Properties predicted by machine learning for possibly hypothetical materials

## orthorhombic Ca2V3ClO7 in C222
ML-r²SCAN results
isotopically pure average lattice thermal conductivity at 300 K (r2SCAN, BTE): 4.5 W/(m K)